Surrogate-model predictions for materials that may not exist (not first-principles results)

When AgIr$_2$Mg$_3$ in P4/mmm is calculated with ML-r2SCAN, the elastic constant (C66) is 72.4 GPa.
We ran ML-r2SCAN+rVV10 on CoH$_3$Na$_3$O$_7$SnSr$_2$ in P2$_1$/m and found that its elastic constant (C66) is 34.1 GPa.
When Y$_3$Zn$_2$ in P4/mmm is calculated with ML-r2SCAN, the elastic constant (C66) is 42.6 GPa.
When CaGa$_2$HfY in I-4m2 is calculated with ML-r2SCAN, the elastic constant (C66) is 57.4 GPa.
When Pt4NiCu in I422 is calculated with ML-r2SCAN, the elastic constant (C66) is 97.6 GPa.
We ran ML-r2SCAN on B$_{12}$Ta$_5$Tm in P2/m and found that its elastic constant (C66) is 232.3 GPa.
We ran ML-r2SCAN on B$_2$NbSc in Amm2 and found that its elastic constant (C66) is 202.1 GPa.
We ran ML-r2SCAN on Mo$_2$NiTa in P4/mmm and found that its elastic constant (C66) is 91.6 GPa.
We ran ML-r2SCAN on Cu$_2$Ni$_2$Pt$_5$ in C2/m and found that its elastic constant (C66) is 101.8 GPa.
When Au2TaAl in P4mm is calculated with ML-r2SCAN, the elastic constant (C66) is 59.6 GPa.
When InIr$_8$Pt$_7$Se$_8$Zr$_8$ in P4/nmm is calculated with ML-r2SCAN, the elastic constant (C66) is 88.8 GPa.
When CrLa$_2$MgO$_6$ in C2/m is calculated with ML-r2SCAN+U, the elastic constant (C66) is 60.3 GPa.
We ran ML-r2SCAN on AlGaZnZr in Pmmm and found that its elastic constant (C66) is 83.2 GPa.
We ran ML-r2SCAN on Ca$_2$Fe$_3$In$_3$Mo$_2$Nb$_{10}$ in P1 and found that its elastic constant (C66) is 44.9 GPa.
When Ba$_6$O$_{12}$Ru$_2$Zn in C2/m is calculated with ML-r2SCAN, the elastic constant (C66) is 48.8 GPa.
We ran ML-r2SCAN on MnMo$_4$ in Cm and found that its elastic constant (C66) is 95.6 GPa.